Surrogate-model predictions

Q: What does ML-r2SCAN+rVV10 give for P63/mmc Hf(0001) on Pm-3m CsCl(100) (remark: this method failed a lab check: work of separation)?
A: The W_sep is 0.86 J/m^2.

Task: estimate the ML-r2SCAN+rVV10 result for orthorhombic FeAl3Si2(001)/cubic ThGe(100).
Answer: W_sep 2.64 J/m^2

Q: What does ML-r2SCAN+rVV10 give for cubic AuZn(110)/cubic YN(100) (remark: this method failed a lab check: work of separation)?
A: The W_sep is 1.41 J/m^2.

Task: estimate the ML-r2SCAN+rVV10 result for the TiN(001)/rutile-structured SnO2(101) interface (remark: this method failed a lab check: a work of adhesion's change between two substrates).
Answer: W_sep 2.51 J/m^2

Task: estimate the ML-r2SCAN+rVV10 result for hexagonal Ti2AlN(0001)/rhombohedral MgCN2(01-12) (remark: this method failed a lab check: work of separation).
Answer: W_sep 1.44 J/m^2

Task: estimate the ML-r2SCAN+rVV10 result for cubic Al(111)/tetragonal Ta5Si3(110).
Answer: W_sep 3.62 J/m^2

Task: estimate the ML-r2SCAN+rVV10 result for cubic FeNi3(100)/trigonal PdTe2(0001).
Answer: W_sep 2.34 J/m^2

Q: What does ML-r2SCAN+rVV10 give for trigonal PdTe2(0001)/cubic Co2MnGe(111)?
A: The W_sep is 2.71 J/m^2.

Task: estimate the ML-r2SCAN+rVV10 result for tetragonal Ni3P(100)/cubic NbFeSb(110) (remark: this method failed a lab check: work of separation).
Answer: W_sep 3.17 J/m^2

Q: What does ML-r2SCAN+rVV10 give for tetragonal MgF2(100)/cubic TiPtSn(110)?
A: The W_sep is 0.79 J/m^2.

Q: What does ML-r2SCAN+rVV10 give for Fm-3m Co2FeAl(100) on I4/mmm Ca4As2O(001) (remark: this method failed a lab check: work of separation)?
A: The W_sep is 1.57 J/m^2.

Q: What does ML-r2SCAN+rVV10 give for Fm-3m AcH2(111) on P21/c Co2Al9(101)?
A: The W_sep is 1.69 J/m^2.

Task: estimate the ML-r2SCAN+rVV10 result for cubic Au(110)/tetragonal BaTe3(101) (remark: this method failed a lab check: work of separation).
Answer: W_sep 1.21 J/m^2

Q: What does ML-r2SCAN+rVV10 give for cubic YSe(100)/cubic LaS(100)?
A: The W_sep is 1.47 J/m^2.

Task: estimate the ML-r2SCAN+rVV10 result for orthorhombic SrSn(010)/cubic FeNi3(111).
Answer: W_sep 1.8 J/m^2

Task: estimate the ML-r2SCAN+rVV10 result for P63/mmc Al5C3N(0001) on R3m MoS2(0001).
Answer: W_sep 0.78 J/m^2

Task: estimate the ML-r2SCAN+rVV10 result for cubic Cu3Au(111)/cubic Li2Te(110) (remark: this method failed a lab check: work of separation).
Answer: W_sep 0.97 J/m^2

Q: What does ML-r2SCAN+rVV10 give for hexagonal TaS2(0001)/hexagonal Mg(0001)?
A: The W_sep is 1.53 J/m^2.

Task: estimate the ML-r2SCAN+rVV10 result for orthorhombic FeAl3Si2(100)/cubic TiPtSn(100) (remark: this method failed a lab check: work of separation).
Answer: W_sep 2.44 J/m^2

Q: What does ML-r2SCAN+rVV10 give for monoclinic Pd7Se2(001)/cubic Co2MnGa(110)?
A: The W_sep is 3.05 J/m^2.

Q: What does ML-r2SCAN+rVV10 give for P63/mmc NiSb(0001) on I41/amd YSi2(001)?
A: The W_sep is 3.31 J/m^2.

Q: What does ML-r2SCAN+rVV10 give for orthorhombic Ag3Sn(001)/hexagonal Zr(10-10)?
A: The W_sep is 2.67 J/m^2.

Q: What does ML-r2SCAN+rVV10 give for cubic TbZn(100)/cubic ThRh3(111)?
A: The W_sep is 3.6 J/m^2.

Q: What does ML-r2SCAN+rVV10 give for cubic ZrIr3(100)/hexagonal YSi2(10-10)?
A: The W_sep is 6.63 J/m^2.